None of the values below was calculated or measured; each is a machine-learned estimate of what the named method would yield. Some random noise has been added.

For the Ni interstitial at the interface of Ge(001) with an overlayer of RhGe (remark: an idealized interface), the dopant segregation energy expected from ML-estimated DFT-r2SCAN is -2.1 eV.
When La (fcc) on Si(110) with a substitutional N atom at the interface (remark: an idealized interface) is treated with ML-estimated DFT-r2SCAN, the segregation energy per atom (most stable interface position minus a position inside the semiconductor) is -3.36 eV.
Evaluating the segregation energy per dopant atom for Sb at a site normally held by Si at the junction of YSb (rock salt) and Si(001) (remark: an idealized interface) with ML-estimated DFT-r2SCAN gives -1.6 eV.
For the Hf interstitial placed at the YPb2-on-Si(111) interface (remark: an idealized interface), the interface segregation energy (lowest-energy interface site minus semiconductor bulk site) at the ML-estimated DFT-r2SCAN level of theory is about -2.4 eV.
For a system consisting of the Ga-on-Si substitution at the interface of PdGa5 (relaxed from COD 1522867) on Si(110) (remark: an idealized interface), the ML-estimated DFT-r2SCAN segregation energy (final minus initial energy as the dopant leaves the semiconductor interior for the best interface site) is -0.91 eV.
In the case of an interface between W and Ge(001) containing the F_i defect (remark: an idealized interface), the segregation energy (dopant energy at the best interface site minus that inside the semiconductor) from ML-estimated DFT-r2SCAN is about -0.95 eV.
Going by ML-estimated DFT-r2SCAN, the segregation energy (final minus initial energy as the dopant leaves the semiconductor interior for the best interface site) for an extra Sc atom between lattice sites in the interfacial region of Ni2Ge (Co2Si type)/Si(110) (remark: an idealized interface) should be about -2.23 eV.
ML-estimated DFT-r2SCAN predicts the bulk-to-interface segregation energy for an extra B atom between lattice sites at the interface of Hf5Ge3 on Ge(111) (remark: an idealized interface) to be -5.8 eV.
If you need the interfacial dopant segregation energy for the MoNi4/Si(111) heterointerface hosting the Au interstitial (remark: an idealized interface), ML-estimated DFT-r2SCAN gives -2.09 eV.
Within ML-estimated DFT-r2SCAN, the segregation energy per dopant atom for Hf at an interstitial site at the interface of LaGe (relaxed from COD 7222537) on Si(111) (remark: an idealized interface) comes to -1.71 eV.
As for the C_i defect at the buried interface of TaPd2-covered Ge(110) (remark: an idealized interface), the best-site segregation energy (interface minus semiconductor interior) with ML-estimated DFT-r2SCAN comes out at -2.03 eV.
The ML-estimated DFT-r2SCAN number for the best-site segregation energy of an interstitial Ti atom at the interface of ScRh3 on SiGe(001) (remark: an idealized interface) is -2.3 eV.
Note on an interstitial Zn atom where SrSi meets Si(110) (remark: an idealized interface): dopant segregation energy (positive if the dopant prefers the semiconductor interior to every interface site) with ML-estimated DFT-r2SCAN is -2.26 eV.
ML-estimated DFT-r2SCAN predicts the solute segregation energy (energy with the dopant at its preferred interface site less that with it in the semiconductor) for interstitial Cr sitting between the Pb film and the Si(111) surface (remark: an idealized interface) to be about -0.14 eV.
